Estimates from a network trained on simulations for materials that may not exist

When CuGe (0001) (space group No. 194) is calculated with ML-DFT-r2SCAN, the E_vac − EF is 4.57 eV.

When the (01-15) surface of Ta4Tc (space group R-3m) is calculated with ML-DFT-r2SCAN, the E_vac − EF is 4.61 eV.